{"formula": "AgAu3Si4P4", "sg": "P6_3mc", "xc": "ML-r²SCAN", "remark": "without LO-TO splitting", "top zone-centre optical mode [cm^-1]": 532}
{"formula": "SrCoAsO6", "sg": "P312", "xc": "ML-r²SCAN", "remark": "without LO-TO splitting", "top zone-centre optical mode [cm^-1]": 714}
{"formula": "Ca2MgP2", "sg": "Cmc2_1", "xc": "ML-r²SCAN+rVV10", "remark": "without LO-TO splitting", "top zone-centre optical mode [cm^-1]": 355}
{"formula": "Li4CoCu3(AsO4)4", "sg": "Pm", "xc": "ML-r²SCAN+U", "remark": "without LO-TO splitting", "top zone-centre optical mode [cm^-1]": 894}